Values estimated by a neural network for real and hypothetical materials:

With ML-r²SCAN, we obtain for rhombohedral Cu1 O2 Si1 (R-3m) an electronic permittivity of 5.7.
With ML-HSE06, we obtain for triclinic Ca2 K1 Li1 O14 Rh6 (P-1) an electronic permittivity of 7.4.
Calculations on monoclinic Ba2 Na2 O12 W3 (P2_1) with ML-HSE06 yield an electronic permittivity of 3.3.
With ML-HSE06, we obtain for As4S3O3 (Cm) an electronic permittivity of 5.7.
Calculations on orthorhombic lithium metaarsenate (Cmcm) with ML-r²SCAN yield an electronic permittivity by r2SCAN of 3.8.
Calculations on triclinic Bi17 O36 Rh1 Y6 (P1) with ML-r2SCAN and HSE06 yield an electronic permittivity of 4.9.
Calculations on tetragonal Bi15 Fe1 O64 V16 (I-4m2) with ML-r²SCAN yield an electronic permittivity of 5.4.
Calculations on cubic Mg1 Se8 Zn7 (F-43m) with ML-r²SCAN yield an electronic permittivity by r2SCAN of 6.1.
With ML-HSE06, we obtain for monoclinic Ba1 Ca1 O6 Sr1 W1 (Cm) an electronic permittivity of 3.9.
Calculations on monoclinic Ba2 Fe1 Ge4 La1 N9 (C2/c) with ML-HSE06 yield an electronic permittivity of 5.9.
Calculations on monoclinic Ba4 S10 Zr3 (P2_1/c) with ML-HSE06 yield an electronic permittivity of 6.7.
Calculations on orthorhombic O5 Y2 Zr1 (Cmcm) with ML-r²SCAN yield an electronic permittivity by r2SCAN of 3.7.
With ML-r2SCAN and r2SCAN+rVV10, we obtain for tetragonal Ag1 Fr5 O2 Te1 (P4/mmm) an electronic permittivity of 3.9.
Calculations on triclinic Al6 O23 P4 Sc2 Zn1 (P-1) with ML-HSE06 yield an electronic permittivity of 2.9.
Calculations on tetragonal As1 Bi1 O4 (I4_1md) with ML-r2SCAN+U and HSE06 yield an electronic permittivity of 5.1.
Calculations on orthorhombic Al8 Ca7 In8 O32 Sn1 (Fmm2) with ML-r²SCAN yield an electronic permittivity by r2SCAN of 3.8.
Calculations on orthorhombic Ag1 Cr1 S3 Sn1 (Cmcm) with ML-HSE06 yield an electronic permittivity of 10.
Calculations on monoclinic Bi4 Na3 S9 Sb1 (Cc) with ML-r²SCAN yield an electronic permittivity of 9.
With ML-r2SCAN+U and HSE06, we obtain for CuMn(CO3)2 (P1) an electronic permittivity of 3.4.
Calculations on Mn(PCl4)F (P-1) with ML-HSE06 yield an electronic permittivity of 2.9.
With ML-r²SCAN, we obtain for tetragonal Al2 Li1 Na1 Te4 (I-4) an electronic permittivity of 5.3.
With ML-HSE06, on the structure from r2SCAN, we obtain for orthorhombic Al1 Mg3 P1 Sb2 (C222_1) an electronic permittivity in HSE06 of 10.
Calculations on monoclinic K1 O6 Sr1 Ta1 Ti1 (C2/c) with ML-r²SCAN yield an electronic permittivity of 5.1.
Calculations on Ca2OF2 (C2/m) with ML-HSE06 yield an electronic permittivity of 2.4.
With ML-r²SCAN, we obtain for C6H5NO5S (P-1) an electronic permittivity of 2.8.
Calculations on monoclinic K4 N24 Ni1 Zn1 (C2/m) with ML-r²SCAN yield an electronic permittivity of 2.7.
With ML-r²SCAN, we obtain for SrIn2Ge3O10 (P21/m) an electronic permittivity of 3.4.
With ML-HSE06, we obtain for orthorhombic Ga2 S1 Te2 (Cmcm) an electronic permittivity of 7.4.
Calculations on rhombohedral Ba1 Cl6 Si1 (R-3) with ML-r²SCAN yield an electronic permittivity of 3.1.
With ML-r2SCAN and r2SCAN+rVV10, we obtain for monoclinic Sc2 Sn1 Te4 (C2/m) an electronic permittivity of 14.
Calculations on cubic Ca1 H4 Mg1 Ni1 (P2_13) with ML-HSE06 yield an electronic permittivity of 6.0.
Calculations on CuGePS (R3m) with ML-HSE06 yield an electronic permittivity of 10.